Crystal & Symmetry & System & Theory & Remark & Result \\
\hline
As$_{31}$Ga$_{16}$Sb$_{16}$S$_{31}$Se$_6$ glass & - & - & an ML model of a learned potential & - & mass per unit volume 4.39 g/cm^3 \\
Sb$_2$S$_3$ & P$\bar{1}$ & (001) slab, from the bulk band edges & ML-r2SCAN+rVV10 & - & ionization energy 5.71 eV \\
Ca$_2$MoO$_4$ & Pbca & - & ML-r2SCAN+U & - & ΔH$_f$ -2.80 eV/atom \\
Ba$_2$SeO & P2$_1$/m & (111) slab, from the bulk band edges & ML-r2SCAN+rVV10 & - & ionization energy 3.92 eV \\
orthorhombic perovskite NaMgF$_3$(001) deposited on trigonal BaMg$_2$Sb$_2$(0001) & - & - & ML-r2SCAN+rVV10 & this method failed a lab check & work of separation W$_{sep}$ 0.74 J/m2 \\
50La$_2$O$_3$–31.8Ta$_2$O$_5$–18.2SiO$_2$ glass (mol%) & - & - & ML-HSE06 hybrid DFT & a learned potential made the glass & predicted E$_{gap}$ (incl. tail states) 5.14 eV \\
ordered Mg$_{4.5}$Zn$_{0.5}$In & P4/mmm & - & ML-r2SCAN meta-GGA & - & ΔH$_f$ -0.07 eV/atom \\
film of crystalline NiRu on a-ZrO$_2$, with 2 O/nm² at the interface & - & - & ML-r2SCAN meta-GGA & a learned potential made the glass & work per unit area to separate the interface without relaxation 2.02 J/m2 \\
Ca3Mn2O7 & Cmc21 & - & ML-HSE06 hybrid DFT & - & hole effective mass m$_h$* 5.7 m_e \\
C & P6$_3$/mmc & dilute B$_\text{C}$ & ML-r2SCAN+rVV10 & - & heat of solution with respect to the pure elemental solute 1.04 eV \\
Bi$_8$Te & P$\bar{6}$2m & - & ML-PBEsol with spin–orbit coupling & - & ρ(300 K) 71 μΩ cm \\
Ge/Si$_{0.875}$Ge$_{0.125}$ heterojunction, coherently strained to (001)-oriented AlAs$_{0.25}$P$_{0.75}$ & - & - & ML-HSE06 with spin–orbit coupling & this method failed a lab check & conduction-band offset (Si$_{0.875}$Ge$_{0.125}$ minus Ge) -0.51 eV \\
Si$_5$H$_4$O$_2$N$_2$ & P2$_1$/m & - & ML-HSE06 hybrid DFT & - & predicted band-gap energy 4.00 eV \\
64.8Al$_2$O$_3$–12Y$_2$O$_3$–8.3Sc$_2$O$_3$–14.8SiO$_2$ glass (mol%) & - & - & ML-HSE06 hybrid DFT & a learned potential made the glass & predicted E$_{gap}$ (incl. tail states) 5.39 eV \\
Ba$_4$RhNbS$_8$ & Cmmm & - & ML-HSE06 hybrid DFT & - & electronic contribution to the dielectric constant 7.21 \\
CdTe/InP on InP(001) & - & - & ML-HSE06 with spin–orbit coupling & this method failed a lab check & valence-band offset (CdTe minus InP) 0.77 eV \\
C$_{28}$H$_{24}$N$_2$O$_2$S & C2 & - & ML-r2SCAN+rVV10 & - & hole effective mass m$_h$* 11.7 m_e \\
InN/In$_{0.125}$Al$_{0.875}$N heterojunction, coherently strained to (0001)-oriented Al$_{0.5625}$Ga$_{0.4375}$N & - & - & ML-HSE06 with spin–orbit coupling & this method failed a lab check & conduction-band offset (In$_{0.125}$Al$_{0.875}$N minus InN) 1.72 eV \\
TiNbO$_3$(PO$_4$) & P1 & - & ML-r2SCAN meta-GGA & - & static k value 22.1 \\
SrInSe$_2$ & P1 & - & ML-r2SCAN meta-GGA & - & r2SCAN electronic dielectric constant 7.06 \\
Fe$_3$MgO & Pm$\bar{3}$m & (111) slab & ML-r2SCAN+rVV10 & - & specific surface energy 1.80 J/m2 \\
Pt2SnSe6 & C2/m & Sn vacancy, in the growth that favours it most & ML-r2SCAN+rVV10 with HSE06 band edges & further charges may be stable & defect formation enthalpy with the Fermi energy at midgap 2.12 eV \\
TaV$_2$ & Fd$\bar{3}$m & Ta/V site exchange, charge: 0 & ML-r2SCAN meta-GGA & - & formation energy of a close antisite pair 1.08 eV \\
Ta$_2$C on an AlP(001) substrate & - & - & ML-r2SCAN meta-GGA & - & interface energy 1.21 J/m2 \\
Fe(110) deposited on Mg-terminated KMgF$_3$(001) (cubic perovskite type) & - & - & ML-r2SCAN+rVV10 with HSE06 band edges & - & n-type Schottky barrier 4.21 eV \\
Co$_2$Na$_2$OSe$_2$F$_2$ & I4/mmm & (101) slab, from the bulk band edges & ML-r2SCAN meta-GGA & - & ionization energy 4.76 eV \\
Sr$_2$EuMgTlZn$_{24}$ & P1 & - & ML-r2SCAN meta-GGA & - & bulk modulus B 68 GPa \\
Pd$_2$CuAg & P6$_3$/mmc & - & ML-r2SCAN meta-GGA & - & predicted band-gap energy 0.00 eV \\
NiHg$_3$Pb & R$\bar{3}$m & neutral V$_\text{Ni}$, Ni-rich & ML-r2SCAN meta-GGA & - & defect formation energy 0.26 eV \\
orthorhombic Ta$_3$S$_2$(010)/orthorhombic FeP$_2$(010) contact & - & - & ML-r2SCAN+rVV10 with HSE06 band edges & this method failed a lab check & n-type Schottky barrier 0.27 eV \\
In$_{0.875}$Ga$_{0.125}$As/CdSe$_{0.6875}$Te$_{0.3125}$ heterojunction, coherently strained to (110)-oriented InAs & - & - & ML-HSE06 with spin–orbit coupling & this method failed a lab check & valence-band offset (In$_{0.875}$Ga$_{0.125}$As minus CdSe$_{0.6875}$Te$_{0.3125}$) 0.36 eV \\
Tb5CuBi3 & P-62m & - & ML-r2SCAN+rVV10 & 4f levels left out & predicted band-gap energy 0.00 eV \\